Estimated by a model fitted to DFT

[ML-predicted r2SCAN+rVV10] LaRh2 (100) on a SrRuO3 (100) substrate: work of interfacial separation = 2.81 J/m2
[ML-predicted r2SCAN+rVV10] Ti3SiC2 (0001) on a Sr2B2O5 (100) substrate (remark: this method failed a lab check: work of separation): work of interfacial separation = 1.16 J/m2
[ML-predicted r2SCAN+rVV10] YGe3 (010) on a Ru (0001) substrate: work of interfacial separation = 4.12 J/m2
[ML-predicted r2SCAN+rVV10] Ge (100) on an AgGaS2 (101) substrate: work of interfacial separation = 1 J/m2
[ML-predicted r2SCAN+rVV10] PrCuS2 (001) on a ScAlN2 (010) [wurtzite (10-10)] substrate: work of interfacial separation = 1.4 J/m2
[ML-predicted r2SCAN+rVV10] Sn (100)/La2SiO5 (100) interface (remark: this method failed a lab check: a work of adhesion's change between two substrates): work of separation (WoS) = 0.67 J/m2
[ML-predicted r2SCAN+rVV10] Ce (001)/MoC (10−10) interface (remark: this method has passed no lab check, and failed one on pairs that react): work of separation (WoS) = 4.19 J/m2
[ML-predicted r2SCAN+rVV10] Mg (0001)/C54-type TiSi2 (001) interface (remark: this method has passed no lab check, and failed one on pairs that react): work of separation (WoS) = 1.69 J/m2
[ML-predicted r2SCAN+rVV10] Nb3Pt (110) on a CuSe2 (010) substrate: work of interfacial separation = 3.89 J/m2
[ML-predicted r2SCAN+rVV10] ScSi (010) on an AuSn (10-11) substrate: work of interfacial separation = 2.22 J/m2
[ML-predicted r2SCAN+rVV10] Fm-3m Al(111) on P63mc MoN(10-11): work of interfacial separation = 3.09 J/m2
[ML-predicted r2SCAN+rVV10] V3Sb (110) on a Pd (111) substrate: work of interfacial separation = 5.24 J/m2